1. Al4Ni7Sn6 in Im-3m: ML-DFT (r2SCAN) Debye temperature T_D 315 K
2. NiAl5Se8 in F-43m: ML-DFT (r2SCAN) Debye temperature T_D 298 K
3. Cs3MgCl5 in I4/mcm: ML-r2SCAN+rVV10 Debye temperature T_D 173 K
4. Li3Mg4Ga in R-3m: ML-DFT (r2SCAN) Debye temperature T_D 418 K
5. AgScTeSe in P3m1: ML-r2SCAN+rVV10 Debye temperature T_D 180 K
6. La2Ir3Ga in Pmm2: ML-DFT (r2SCAN) Debye temperature T_D 189 K
7. CaPt3B in P4mm: ML-DFT (r2SCAN) Debye temperature T_D 264 K
8. La4ZnSe7 in P21/c: ML-r2SCAN+rVV10 Debye temperature T_D 239 K
9. ZrIr5Ge3 in Pnma: ML-DFT (r2SCAN) Debye temperature T_D 313 K
10. Na3K3Sc2F12 in Ia-3d: ML-DFT (r2SCAN) Debye temperature T_D 339 K
11. Nb6CS2 in C2/m: ML-DFT (r2SCAN) Debye temperature T_D 468 K
12. ZrTiCu4O10 in C2: ML-DFT (r2SCAN) Debye temperature T_D 556 K
13. Ge2MnFe3 in R-3m: ML-DFT (r2SCAN) Debye temperature T_D 399 K
14. LaRh4Si4 in P42/n: ML-DFT (r2SCAN) Debye temperature T_D 381 K
15. La2Rh2TeZn in Pmc21: ML-DFT (r2SCAN) Debye temperature T_D 201 K
16. Na2Ge2S5 in Cmcm: ML-DFT (r2SCAN) Debye temperature T_D 187 K